hexagonal Tc(10-10)/tetragonal TaTe₄(110) stack, lattice match 2
functional: ML-r2SCAN+rVV10
remark: this method failed a lab check
ideal work of separation: 1.9 J/m2

cubic Na₂O(111)/rhombohedral RbLuS₂(0001) stack
functional: ML-r2SCAN+rVV10
remark: this method failed a lab check
ideal work of separation: 0.4 J/m2

Pm-3m ScAl3(100) on P63/mcm Zr5Al3C(10-10)
functional: ML-r2SCAN+rVV10
remark: this method failed a lab check
ideal work of separation: 2.8 J/m2

tetragonal Mg₂NF(001)/tetragonal ZrO₂(101) stack
functional: ML-r2SCAN+rVV10
remark: this method failed a lab check
ideal work of separation: 1.3 J/m2

cubic BaO(100)/cubic Xe(111) stack
functional: ML-r2SCAN+rVV10
remark: this method failed a lab check
ideal work of separation: 0.2 J/m2

P-1 In4Sn3O12(001) on Fm-3m TiN(100)
functional: ML-r2SCAN+rVV10
remark: this method failed a lab check
ideal work of separation: 2.1 J/m2

tetragonal Mo₂N(001)/orthorhombic Sn₂S₃(001) stack
functional: ML-r2SCAN+rVV10
remark: this method failed a lab check
ideal work of separation: 1.7 J/m2

tetragonal AlInP₂(112) [zincblende (110)]/cubic MgPd(100) stack
functional: ML-r2SCAN+rVV10
remark: this method failed a lab check
ideal work of separation: 2.2 J/m2

P4/mbm Ta3B2(110) on F-43m AlSb(110)
functional: ML-r2SCAN+rVV10
remark: this method failed a lab check
ideal work of separation: 2.8 J/m2

P6/mmm HfB2(10-11) on I-42d AgInS2(101)
functional: ML-r2SCAN+rVV10
remark: this method failed a lab check
ideal work of separation: 1.8 J/m2

Fm-3m CdF2(110) on C2/m MnPS3(001)
functional: ML-r2SCAN+rVV10
remark: this method failed a lab check
ideal work of separation: 0.4 J/m2

orthorhombic CaMnO₃(001)/hexagonal NbSi₂(0001) stack
functional: ML-r2SCAN+rVV10
remark: this method failed a lab check
ideal work of separation: 3.3 J/m2

P63/mmc Li3As(0001) on R-3m CdCl2(0001)
functional: ML-r2SCAN+rVV10
remark: this method failed a lab check
ideal work of separation: 0.3 J/m2

P-62m SrAs(10-10) on Pmc21 InGaN2(110) [wurtzite (10-10)], fit 4
functional: ML-r2SCAN+rVV10
remark: this method failed a lab check
ideal work of separation: 1.6 J/m2

cubic SrF₂(110)/tetragonal MgGeP₂(110) stack
functional: ML-r2SCAN+rVV10
remark: this method failed a lab check
ideal work of separation: 0.8 J/m2

Pnma YScO3(110) on Cmcm InVO4(011), fit 2
functional: ML-r2SCAN+rVV10
remark: this method failed a lab check
ideal work of separation: 1.7 J/m2

cubic AgI(110)/trigonal Zr₅Te₆(11-20) stack
functional: ML-r2SCAN+rVV10
remark: this method failed a lab check
ideal work of separation: 0.9 J/m2

R-3m KPrS2(0001) on R-3m Sb(0001), fit 2
functional: ML-r2SCAN+rVV10
remark: this method failed a lab check
ideal work of separation: 0.2 J/m2

hexagonal VP(10-10)/tetragonal Ti₄O₅(100) stack
functional: ML-r2SCAN+rVV10
remark: this method failed a lab check
ideal work of separation: 2.3 J/m2

cubic PrMg(100)/TiO₂(101) [I4₁/amd] stack
functional: ML-r2SCAN+rVV10
remark: this method failed a lab check
ideal work of separation: 2.4 J/m2

rhombohedral Th₃N₄(0001)/cubic Ti₂C(100) stack
functional: ML-r2SCAN+rVV10
remark: this method failed a lab check
ideal work of separation: 2.7 J/m2

cubic Au(111)/tetragonal ZnAl₂Se₄(100) stack
functional: ML-r2SCAN+rVV10
remark: this method failed a lab check
ideal work of separation: 0.7 J/m2

hexagonal AlB₂(10-12)/rhombohedral LaSb₅O₁₂(10-14) stack
functional: ML-r2SCAN+rVV10
remark: this method failed a lab check
ideal work of separation: 2.8 J/m2

tetragonal ZrO₂(100)/orthorhombic Ca₂Si(011) stack
functional: ML-r2SCAN+rVV10
remark: this method failed a lab check
ideal work of separation: 1.7 J/m2